ML estimates for possibly hypothetical materials:

Q: What does ML-DFT (r2SCAN) give for Ag8 F24 Ir1 Ru3 [P-31m, no. 162]?
A: The hole-polaron mass m_pol is 7.2 m_e.

Task: estimate the ML-DFT (r2SCAN) result for BaSnAs2Se8 [P-3].
Answer: r2SCAN band gap without spin-orbit coupling 0.20 eV